ML estimates for real and hypothetical materials (not calculations)

Compound, Space group, Functional, Reflectance (633 nm) [%]
In2Ga3Si4Ag18Pd9, P4/mmm, ML-DFT (r2SCAN), 68.8
ZrTi2NbFePd3, Cmcm, ML-DFT (r2SCAN), 58.6
La2Ge3Si, Fmmm, ML-DFT (r2SCAN), 62.0
SrTi2Zn5Pd4, Pmn21, ML-DFT (r2SCAN), 57.8
Pd3CuAl, Cmcm, ML-DFT (r2SCAN), 62.6
Mg4GeN2, I-42d, ML-DFT (r2SCAN), 32.3
MgPd6Ca2, C2/m, ML-DFT (r2SCAN), 57.6
Ti4TaS5, P-6m2, ML-DFT (r2SCAN), 54.8
Cu2Y8Al3, Cmmm, ML-DFT (r2SCAN), 54.0
Ga5SrIn3, P63/mcm, ML-DFT (r2SCAN), 80.8
Hg3TeS, P21/m, ML-r2SCAN+rVV10, 38.2
As5Pd12Pt8, P4mm, ML-DFT (r2SCAN), 62.1